These calculated values have been blurred a little, so none is exact

When a N_O-Al_Sn pair in rutile tin dioxide is calculated with approximate DFT-HSE06 (remark: Al_Sn–N_O(+3) has rearranged away from the named sites), the (+4/+3) thermodynamic transition level above the valence band edge is 0.84 eV.

We ran approximate DFT-HSE06 on interstitial H next to interstitial H in 4H-SiC (P63mc) and found that its (+2/0) thermodynamic transition level above the valence band edge is 0.82 eV.

We ran approximate DFT-HSE06 on a Si_Hf-F_O pair in hafnium silicate (I4₁/amd) and found that its (+2/+1) thermodynamic transition level above the valence band edge is 0.65 eV.

We ran approximate DFT-HSE06 on a Nᵢ-Ge_Al pair in aluminum nitride and found that its (0/-2) thermodynamic transition level above the valence band edge is 4.17 eV.

We ran approximate DFT-HSE06 on a Ge_Al-C_O pair in alpha-alumina (remark: C_O–Ge_Al(-3) has rearranged away from the named sites) and found that its (-1/-3) thermodynamic transition level above the valence band edge is 7.06 eV.

When a N_O-Al_Zr pair in baddeleyite (zirconia) is calculated with approximate DFT-HSE06, the (+3/+2) thermodynamic transition level above the valence band edge is 1.67 eV.

We ran approximate DFT-HSE06 on a V_P-V_In pair in indium phosphide (remark: v_In–v_P(+2) can rearrange into a lower defect; at or just beyond a band edge in HSE06) and found that its (+2/+1) thermodynamic transition level above the valence band edge is -0.42 eV.

We ran approximate DFT-HSE06 on Fe on Ga's site next to a vacancy of N in wurtzite GaN (P63mc) and found that its (+3/+2) thermodynamic transition level above the valence band edge is 0.21 eV.

We ran approximate DFT-HSE06 on Mg on C's site next to O on C's site in C (Fd-3m) and found that its (+2/+1) thermodynamic transition level above the valence band edge is -0.21 eV.

When an Oᵢ-Nb_Hf pair in monoclinic hafnium oxide (P2₁/c) is calculated with approximate DFT-HSE06 (remark: Nb_Hf–O_i(+1) is lower with its parts further apart), the (+2/+1) thermodynamic transition level above the valence band edge is 0.36 eV.

When O vacancy in ZrSiO4 (I41/amd) is calculated with approximate DFT-HSE06, the (0/-1) thermodynamic transition level above the valence band edge is 5.88 eV.

When an Oᵢ-Hf_Ga pair in monoclinic gallium oxide is calculated with approximate DFT-HSE06, the (+1/-1) thermodynamic transition level above the valence band edge is 2.44 eV.

We ran approximate DFT-HSE06 on a Hᵢ-Cl_Se pair in 2H-tungsten diselenide (P6₃/mmc) and found that its (0/-1) thermodynamic transition level above the valence band edge is 1.55 eV.

When a F_O-B_Si pair in alpha-quartz silica (P3₂21) is calculated with approximate DFT-HSE06 (remark: B_Si–F_O(-2) has rearranged away from the named sites), the (0/-2) thermodynamic transition level above the valence band edge is 7.41 eV.

When W on Hf's site next to a vacancy of Hf in HfZrO4 (Pc) (an ordered alloy) is calculated with approximate DFT-HSE06 (remark: W_Hf–v_Hf(-5) may not be converged; some electrons of W_Hf–v_Hf(-7) may be the host's own; W_Hf–v_Hf(-7) may not be converged; W_Hf–v_Hf can rearrange into a lower defect; a level of W_Hf–v_Hf may be missing), the (-5/-7) thermodynamic transition level above the valence band edge is 5.27 eV.

When a V_Zn-V_Se pair in zinc selenide is calculated with approximate DFT-HSE06, the (+1/0) thermodynamic transition level above the valence band edge is -0.24 eV.

When a Hᵢ-N_O pair in anatase titanium dioxide is calculated with approximate DFT-HSE06 (remark: N_O–H_i(+6) may not be converged), the (+6/0) thermodynamic transition level above the valence band edge is 2.03 eV.

We ran approximate DFT-HSE06 on a V_Mo-F_S pair in 2H-molybdenum disulfide and found that its (-1/-2) thermodynamic transition level above the valence band edge is 0.49 eV.

We ran approximate DFT-HSE06 on a N_O-Al_Y pair in cubic yttrium oxide (Ia3̄) and found that its (+4/+3) thermodynamic transition level above the valence band edge is 1.71 eV.

We ran approximate DFT-HSE06 on an Oᵢ-Si_La pair in A-type lanthanum oxide and found that its (+1/-1) thermodynamic transition level above the valence band edge is 1.59 eV.

We ran approximate DFT-HSE06 on a V_In-S_As pair in CuAu-I ordered InGaAs₂ (P4̄m2) (alloy in an ordered configuration) and found that its (-1/-2) thermodynamic transition level above the valence band edge is 0.62 eV.

We ran approximate DFT-HSE06 on a Hᵢ-V_Zn pair in zinc oxide and found that its (+1/0) thermodynamic transition level above the valence band edge is 1.09 eV.

We ran approximate DFT-HSE06 on Cd on Ga's site next to Mg on Ga's site in zinc-blende GaP (F-43m) and found that its (-1/-2) thermodynamic transition level above the valence band edge is 0.26 eV.

We ran approximate DFT-HSE06 on a Zn_Ga-Ga_As pair in gallium arsenide and found that its (0/-1) thermodynamic transition level above the valence band edge is 0.29 eV.